| formula | symmetry | method | refractive index at 589 nm (across c) |
|---|---|---|---|
| CrLuO3 | R3m | ML-r2SCAN shifted to the HSE06 gap | 2.15 |